All values below are estimates from a machine-learned model of what the named method would give, not calculations or measurements. Some random noise has been added.

Estimated HSE06 puts the defect-pair binding energy (all species neutral, positive for attraction) for one Re atom in place of a host Ti atom in the first coordination shell of a vacant O site in rutile TiO2 at 1.03 eV.
For the C_Si substitutional defect where PdGe meets Si(111) (remark: an idealized interface), estimated r2SCAN gives the segregation energy (energy change on moving the dopant from inside the semiconductor to its most stable interface site) as about -0.6 eV.
If estimated r2SCAN is used for a film of Cd(0001) on NiGe(111) (MnP structure) with 4.9 atoms/nm² of N at the interface (remark: not checked against measurements), the resulting work of separation is 0.84 J/m2.
We report the estimated r2SCAN interfacial work of separation for Mo(110)/rock salt-type TaN(001) with a sheet density of 9.4e14 S atoms per cm² between film and substrate (remark: not checked against measurements) as 1.17 J/m².
For the dopant segregation energy (best interface site relative to the semiconductor interior, negative if the interface is preferred) of interstitial Nb in the interfacial region of amorphous Si0.6Ca0.4O1.16N0.29/SiGe(001) (remark: an idealized interface; a learned potential made the glass), estimated r2SCAN yields -1.7 eV.
The relaxed work of adhesion that estimated r2SCAN+rVV10 assigns to an interface holding 12.2 N atoms per square nanometre between Pd(111) and MoC(10-10) (tungsten carbide structure) (remark: this method has passed no lab check, and failed one on pairs that react) is 1.3 J/m2.
Estimated r2SCAN | TiSi-ended Mn5Si3-type Ti5Si3(0001) coated with Cu(001), with S at a dose of 5.2e14 cm^-2 at the boundary (remark: not checked against measurements) | work of separation (relaxed, with the impurity staying on whichever surface gives the lower energy) | about 1.09 J/m²
Question: For Cl at a site normally held by F and the Re-on-Ca substitution on neighbouring sites in CaF2, what is the pair binding strength (energy by which the neutral pair lies below its separate neutral constituents) in estimated HSE06? Answer: 0.70 eV.
If estimated r2SCAN is used for the Cr_i defect at the buried interface of La-covered Ge(111) (remark: an idealized interface), the resulting solute segregation energy (energy with the dopant at its preferred interface site less that with it in the semiconductor) is about -3.6 eV.
With estimated r2SCAN+rVV10, the relaxed separation work for an overlayer of TiN(001) on polar orthorhombic hafnia-type ZrO2(210) with 0.35 ML of Cr at the buried interface (remark: this method failed a lab check: a work of adhesion's change between two substrates) is 2.02 J/m².
Within estimated r2SCAN, the interfacial work of separation (both surfaces relaxed, impurity retained by the one that binds it more strongly) for Os(0001) deposited over N at a dose of 1.3e15 cm^-2 on tetragonal zirconia-type HfO2(101) (remark: not checked against measurements) comes to 0.2 J/m2.
The estimated r2SCAN functional places the dopant segregation energy (positive if the dopant prefers the semiconductor interior to every interface site) for a substitutional Te atom at the interface between GdSi and Si(110) (remark: an idealized interface) at about -3.36 eV.
Turning to a complex of the O vacancy and Pd on the Ga sublattice at nearest-neighbour separation in Ga2O3, the estimated HSE06 binding energy (cost of moving the two defects far apart, all species neutral) amounts to 0.41 eV.
For the interstitial detachment energy (cost of moving the added interstitial far from the cluster, all species neutral) for a vacancy with one Be on neighbouring lattice sites in silicon after capturing one Co atom in an interstitial position, the estimated HSE06 value is about 3.6 eV.
